# Surrogate-model predictions for possibly hypothetical materials (not simulated directly)

| crystal | space group | method | resistivity ρ at 300 K [μΩ·cm] |
|---|---|---|---|
| CrRh5 | P-62m, #189 | ML-GGA-PBEsol | 21.4 |
| Ta2HfIn | Fm-3m | ML-r²SCAN | 47 |